{"compound": "orthorhombic Ca4SbBr5", "space_group": "Cmmm, No. 65", "method": "ML-r2SCAN meta-GGA", "shear modulus G [GPa]": 13}
{"compound": "two-layer FeGa2S4", "method": "ML-r2SCAN+rVV10", "remark": "this method failed a lab check", "work of separation [J m-2]": 0.26}